At the ML-r2SCAN with HSE06 band edges level, S on the O site in hexagonal scandium oxysulphide in P6_3/mmc, no. 194 (Δμ at the growth limit of lowest defect ΔHf) (remark: further charges may be stable) shows a defect formation energy E^f for a mid-gap Fermi level of 2.17 eV.
At the ML model of the study of a defect (r2SCAN, against HSE06's band edges) level, Fe replacing Si in orthorhombic Ti3SiO8 in C222, no. 21 (remark: further charges may be stable) shows an energy of formation of the defect with the Fermi energy at the gap centre, in the growth limit that favours it of 0.56 eV.
At the ML-r2SCAN with HSE06 band edges level, Mg replacing Lu in cubic Lu4C3 in P4_332, no. 212 (Δμ at the growth limit of lowest defect ΔHf) (remark: further charges may be stable) shows a defect formation energy E^f for a mid-gap Fermi level of 0.81 eV.
According to ML-r2SCAN with HSE06 band edges, Ge on Hf's site in HfTi3O8 in P-1 (in the growth that favours it most) (remark: further charges may be stable) has a defect formation energy E^f for a mid-gap Fermi level of 1.17 eV.
According to an ML model of the study of a defect (r2SCAN, against HSE06's band edges), N replacing O in triclinic Ag2Te4O11 in P-1, no. 2 (remark: further charges may be stable) has an energy of formation of the defect with the Fermi energy at the gap centre, in the growth limit that favours it of 4.20 eV.
At the ML-r2SCAN with HSE06 band edges level, Si replacing vanadium in tetragonal bismuth orthovanadate in I4_1/a, no. 88 (Δμ at the growth limit of lowest defect ΔHf) (remark: further charges may be stable) shows a defect formation energy E^f for a mid-gap Fermi level of 0.37 eV.
At the ML-r2SCAN with HSE06 band edges level, B on O's site in SrCa2Si3O9 in P-1 (in the growth that favours it most) (remark: further charges may be stable) shows a defect formation energy E^f for a mid-gap Fermi level of 3.61 eV.
At the ML-r2SCAN with HSE06 band edges level, an O monovacancy in monoclinic ScVO2(CO3)2 in P2_1/c, no. 14 (Δμ at the growth limit of lowest defect ΔHf) (remark: further charges may be stable) shows a defect formation energy E^f for a mid-gap Fermi level of 1.52 eV.